Predictions of a model fitted to DFT for known or invented materials.

- amorphous Si₀.₁₄As₀.₄₄S₀.₄₂: an ML model of a learned potential ρ 2.89 g/cm^3
- bcc calcium, dilute Ga dopant: ML-DFT (r2SCAN) dissolution energy from the elemental solute -0.30 eV
- La2YSc2Al2GaO12 (space group P-1): ML-DFT (r2SCAN) ε_inf 4.27
- amorphous Si70Sc22Ti8 oxynitride with 19% N: ML-DFT (r2SCAN) (remark: a learned potential made the glass) formation energy per atom (ΔEf) -2.68 eV/atom
- LiY₂VO₆ (space group I4/m): ML-DFT (r2SCAN) G 56 GPa
- Li₂TeI₆ (space group R3̄): ML-r2SCAN+rVV10 estimated energy gap 2.11 eV
- amorphous Hf₀.₅₂Nb₀.₃₄Zr₀.₁₄O₂.₁₇: ML-DFT (r2SCAN) (remark: a learned potential made the glass) static dielectric constant ε0 20.8
- Tb5Y15Al8Bi6As2 (space group Cmce): ML-DFT (r2SCAN) plasma frequency ωp 1.37 eV
- Zr2C (space group P42/mnm), (211) surface: ML-DFT (r2SCAN) vacuum work function 3.24 eV
- amorphous As₀.₀₈Sb₀.₄₅Se₀.₄₇: ML-r2SCAN+rVV10 (remark: a learned potential made the glass) Young's modulus (Y) 21.5 GPa
- Al₂BiSb (space group P2), Sb vacancy (V_{Sb}) diffusion, path: the easiest: ML-r2SCAN+rVV10 on a learned potential's paths diffusion barrier 1.81 eV
- RbCeSe₂(101̄1) surface (space group R3̄m), from the bulk band edges: ML-r2SCAN+rVV10 ionization energy 3.17 eV
- Cs₅ScO₄ (space group Pmmn): ML-hybrid DFT (HSE06) estimated energy gap 3.16 eV
- CrP₂W₄ (space group Immm): ML-DFT (PBEsol) intrinsic resistivity at 300 K 38.1 μΩ-cm
- Nb₂NiS₅ (space group Cmcm): ML-r2SCAN+rVV10 estimated energy gap 0.00 eV
- rhombohedral Ti₈C₅ (011̄2)/cubic CaTe (100) contact: ML-r2SCAN+rVV10 with HSE06 band edges (remark: this method failed a lab check) Schottky barrier Φn 0.43 eV
- interface of CdO with In₀.₁₈₇₅Al₀.₁₈₇₅Ga₀.₆₂₅N on a (101̄0) GaN substrate: ML-HSE06+SOC (remark: this method failed a lab check) Ec(In₀.₁₈₇₅Al₀.₁₈₇₅Ga₀.₆₂₅N) - Ec(CdO) 1.14 eV
- Li₂TiMn₂Bi₂O₈ (space group Pnma): ML-r2SCAN+U me* 0.89 m₀
- K3Nd2DyF12 (space group P31m), (10-11) surface: ML-r2SCAN+rVV10 (remark: 4f levels left out) ionization energy 7.73 eV
- Co/InP (110): ML-DFT (r2SCAN) interface energy E_int 1.36 J m⁻²
- ZrTiGa₂Fe₄ (space group Fm3̄m): ML-r2SCAN, from the Fermi surface average plasma frequency 3.31 eV
- CrPt₈Ga₂(110) surface (space group C2/m): ML-DFT (r2SCAN) vacuum work function 5.00 eV
- orthorhombic Cu₂GeTe₃ (101) on tetragonal MgGeAs₂ (001): ML-r2SCAN+rVV10 (remark: this method failed a lab check) work of interfacial separation 1.12 J m⁻²
- Ra₆Cr₂WSe₁₀O₅ (space group P1): ML-hybrid DFT (HSE06) ε_inf 5.48
- MgCd2V2O8 (space group P21/c), (-111) surface: ML-DFT (r2SCAN) ionization energy 7.39 eV
- interface between Mg (0001) and Ca-terminated CaSnO₃ (010) (orthorhombic perovskite structure): ML-r2SCAN+rVV10 with HSE06 band edges Schottky barrier Φn 0.01 eV
- SrMn₂Ir₂O₈ (space group Amm2): ML-r2SCAN+U me* 3.7 m₀
- Ca₂ZnSi₂O₇(011̄) surface (space group P1̄), from the bulk band edges: ML-hybrid DFT (HSE06) ionization energy 7.77 eV
- Y3Ta6Ga3Te14 (space group P21/c): ML-r2SCAN+rVV10 G 28.8 GPa
- ScPdZn₁₁ (space group C2/m): ML-r2SCAN, from the Fermi surface average plasma frequency 5.31 eV
- chromium disilicide(010) surface (space group Pnma): an ML model of the study of adsorption in HSE06+D4 (starting from r2SCAN's structures) energy change on sulfur adsorption using the HSE06 hybrid functional with Grimme's D4 dispersion -1.80 eV
- two-layer LiTlI₄O₁₂: ML-r2SCAN+rVV10 (remark: this method failed a lab check) interlayer separation energy 0.678 J m⁻²